Estimates only: a machine-learned model predicted what each named method would give, and no value below is a calculation or measurement. Some random noise has been added.

For indium on the Ge sublattice at the buried interface of Ho$_{0.7}$Si$_{0.3}$O$_{1.41}$N$_{0.16}$-covered Ge(001) (remark: an idealized interface; a learned potential made the glass), estimated DFT (r2SCAN) gives the segregation energy (energy change on moving the dopant from inside the semiconductor to its most stable interface site) as -0.27 eV.
We consider interstitial tantalum at the junction of NiSi$_{2}$ (fluorite type) and Si(110) (remark: an idealized interface), for which the estimated DFT (r2SCAN) segregation energy (final minus initial energy as the dopant leaves the semiconductor interior for the best interface site) is -2.5 eV.
Going by estimated DFT (r2SCAN), the segregation energy per atom (most stable interface position minus a position inside the semiconductor) for a single chromium interstitial sitting between the Al$_{2}$Hf$_{2}$O$_{7}$ film and the Si(001) surface (remark: an idealized interface; a learned potential made the glass) should be 0.1 eV.
Here the interfacial segregation energy for the TiSe/Si(001) heterointerface hosting an extra sulfur atom between lattice sites (remark: an idealized interface) is given by estimated DFT (r2SCAN) as -4.8 eV.
The best-site segregation energy that estimated DFT (r2SCAN) assigns to bismuth on the Si sublattice in the interfacial region of BaSi/Si(001) (remark: an idealized interface) is -2.1 eV.
If estimated DFT (r2SCAN) is used for the titanium interstitial at an interface site in the Ta$_{0.9}$Nb$_{0.1}$O$_{2.5}$/Si(001) stack (remark: an idealized interface; a learned potential made the glass), the resulting interfacial segregation energy is -1.7 eV.
The estimated DFT (r2SCAN) value of the interface segregation energy for interstitial silver at the interface that Si(110) forms with Hf$_{5}$Ge$_{3}$ (remark: an idealized interface) is about -2.81 eV.
With estimated DFT (r2SCAN), the segregation energy per atom (most stable interface position minus a position inside the semiconductor) for one antimony atom in place of a host Ge atom at the boundary between Ge(110) and a film of LaGe (remark: an idealized interface) is -1.4 eV.
Result for interstitial oxygen at the junction of Ni$_{2}$In and Ge(110) (remark: an idealized interface), estimated DFT (r2SCAN) level, interfacial segregation energy: -2.0 eV.
